However they are worded, all statements below give machine-learned estimates of the named method's results, not calculations or measurements. Some random noise has been added.

For the selenium-on-Si substitution at the interface between Sb and Si(111) (remark: an idealized interface), ML-predicted r²SCAN gives the interface segregation energy (lowest-energy interface site minus semiconductor bulk site) as -1.4 eV.
Based on ML-predicted r²SCAN, the dopant segregation energy for a single chromium interstitial placed at the Ga-on-Si(111) interface (remark: an idealized interface) is estimated at -1.6 eV.
For an interstitial hydrogen atom placed at the Pt-on-Ge(110) interface (remark: an idealized interface), the ML-predicted r²SCAN segregation energy per atom (most stable interface position minus a position inside the semiconductor) is -0.9 eV.
For an interstitial niobium atom located at the Si(100)/a-Si0.9Ge0.1O2 boundary (remark: an idealized interface; a learned potential made the glass), we find the ML-predicted r²SCAN energy of segregation (dopant at the optimal interface site minus dopant in the semiconductor) to be -0.8 eV.
For the Pt_i defect at the interface of Ge(100) with an overlayer of Hf (remark: an idealized interface), the solute segregation energy (energy with the dopant at its preferred interface site less that with it in the semiconductor) expected from ML-predicted r²SCAN is -3.0 eV.
